Estimated by a model fitted to DFT

ML-predicted HSE06 gives the Sr-Si pair (Sr_Ga–Si_Ga) in monoclinic Ga2O3 a binding energy Eb (energy cost of separating the pair) for Si_Ga[+] + Sr_Ga[0] -> (Si_Ga-Sr_Ga)[+] of 0.36 eV. surrogate HSE06 gives the Cr-Li pair (Cr_i–Li_Al) in α-Al2O3 [No. 167] a binding energy Eb (energy cost of separating the pair) for Fermi level at the valence band maximum of 0.74 eV.